Values estimated by a neural network for materials that may not exist (not calculations):

Crystal & Symmetry & System & Functional & Remark & Result \\
\hline
S3SiZr & P-31m, No. 162 & - & ML-HSE & - & high-frequency relative permittivity 7.54 \\
monolayer PtTe2 on NbC(100) & - & - & ML-r2SCAN+rVV10 & - & Wad (unrelaxed) 0.88 J m-2 \\
amorphous Zn60Ga34In6 oxide & - & - & ML-r2SCAN+rVV10 & a learned potential made the glass & Young's modulus E 96 GPa \\
amorphous cobalt-niobium-silicon (64 at.% Co, 15 at.% Nb and 21 at.% Si) & - & - & ML-r²SCAN & a learned potential made the glass; the modulus is about 15% above a fully relaxed glass's & Young's modulus E 179 GPa \\
Au3In2Pd6Te6 & Pmma, No. 51 & - & ML-r²SCAN & - & estimated bandgap 0.00 eV \\
gallium antimonide (110)/vanadium phosphide interface & - & - & ML-r²SCAN & - & specific interfacial energy 1.44 J m-2 \\
F6LiN5Pr2Si2 & R3, No. 146 & at 300 K & ML-r²SCAN & - & lattice thermal conductivity κl in the absence of isotopic disorder 2.70 W/m-K \\
AuZr on amorphous SiO2 & - & - & ML-r²SCAN & a learned potential made the glass & W_sep (unrelaxed) 1.39 J m-2 \\
vanadium (110)/cadmium fluoride (110) interface & - & - & ML-r2SCAN+rVV10 with HSE06 band edges & - & electron injection barrier -0.07 eV \\
Pt(111) on NiGe(210) (MnP structure) & - & - & ML-r2SCAN+rVV10 & this method failed a lab check & ideal work of separation (W_sep) 3.22 J m-2 \\
hexagonal yttrium disilicide (10-11)/lithium sulfide (110) stack, coincidence cell 2 & - & - & ML-r2SCAN+rVV10 with HSE06 band edges & this method failed a lab check & electron injection barrier 1.52 eV \\
indium monotelluride (100)/lithium zinc nitride (110) interface & - & - & ML-r2SCAN+rVV10 & this method failed a lab check & separation work 0.80 J m-2 \\
barium zirconate (100) deposited on SrBi2O4 (100), coincidence cell 2 & - & - & ML-r2SCAN+rVV10 with HSE06 band edges & - & valence band offset Ev(BaZrO3) − Ev(SrBi2O4) -0.36 eV \\
As2GaK2Na & Ibam, No. 72 & - & ML-HSE06 with spin-orbit coupling where it matters, averaged at 300 K, over all directions & - & direction-averaged hole mass from HSE06 1.14 m_0 \\
Al4LuMn2 & I4/mmm, No. 139 & - & ML-r²SCAN & - & intraband plasma frequency 2.93 eV \\
Ho3Tl5 & Cmcm, No. 63 & - & ML-r²SCAN & - & heat of formation -0.40 eV/atom \\
Al2Ca4LaZn3 & I4/mmm, No. 139 & - & ML-r²SCAN & - & estimated bandgap 0.00 eV \\
Br11Mn3MoN4 & Ibam, No. 72 & temperature: 300 & ML-r²SCAN & - & isotopically pure average lattice thermal conductivity at 300 K (r2SCAN, BTE) 0.70 W/m-K \\
ruthenium dioxide (101)/magnesium germanium phosphide (110) stack & - & - & ML-r2SCAN+rVV10 with HSE06 band edges & this method failed a lab check & electron injection barrier 1.21 eV \\
a-Si0.7Sc0.3O1.85/germanium heterojunction & - & - & ML-r2SCAN with hybrid band edges & a learned potential made the glass; this method failed a lab check & conduction band offset (Si0.7Sc0.3O1.85 minus Ge) 3.91 eV \\
hafnium dihydride (101)/copper gallium diselenide (110) interface & - & - & ML-r2SCAN+rVV10 & this method failed a lab check & separation work 1.25 J m-2 \\
CoSb2Y & P4/nmm, No. 129 & - & ML-GGA-PBEsol & - & resistivity ρ at 300 K 32.8 μΩ cm \\
AsF4Na & P-62m, No. 189 & - & ML-r2SCAN+rVV10 & without LO-TO splitting & highest-frequency Γ mode without LO–TO splitting 626 cm-1 \\
CaK3Np2O9 & P-3m1, No. 164 & V_{O}×, O-rich & ML-r²SCAN & - & defect formation enthalpy ΔHf 0.66 eV \\
Bi2HfMnO6 & R3, No. 146 & - & ML-r2SCAN+U & - & heat of formation -2.21 eV/atom \\
CsS8Tb5 & I-4, No. 82 & - & ML-r²SCAN & - & heat of formation -2.32 eV/atom \\
amorphous Nb-Al-O (cation ratio Nb:Al = 61:39) & - & - & ML-r2SCAN+rVV10 & a learned potential made the glass & ΔEf -2.96 eV/atom \\
NaInSnS4 & I-4 & - & ML-r2SCAN+rVV10 & - & heat of formation -0.78 eV/atom \\
CrHf7O32Zn16 & C2/m, No. 12 & - & ML-r²SCAN & - & effective hole mass 8.9 m_0 \\
CdK2Te2 & Ibam, No. 72 & (010) face & ML-r²SCAN & - & ionization potential 4.23 eV \\
SSeSi & C2/m, No. 12 & N_{S} & ML-HSE & further charges may be stable & E(0/-) - E_VBM 1.11 eV \\
Ge2Nb5Zn2 & P-3, No. 147 & - & ML-r²SCAN & - & modulus of rigidity (G) 85 GPa \\